Estimates for ideal, clean interfaces

Task: estimate the ML-estimated r²SCAN+rVV10 result for a film of cubic iridium (100) on defect chalcopyrite zinc indium telluride (100) (remark: this method failed a lab check: work of separation).
Answer: interface separation energy 2.6 J/m^2

Q: What does ML-estimated r²SCAN+rVV10 give for Pm-3m FeNi3(111) on F-43m ZnTe(100) (remark: this method failed a lab check: work of separation)?
A: The interface separation energy is 1.6 J/m^2.

Q: What does ML-estimated r²SCAN+rVV10 give for a film of hexagonal Y5Ge3 (0001) on monoclinic Nb6C5 (110)?
A: The interface separation energy is 3.1 J/m^2.

Q: What does ML-estimated r²SCAN+rVV10 give for a film of hexagonal iron monostannide (20-21) on cubic LuMg (110)?
A: The interface separation energy is 2.3 J/m^2.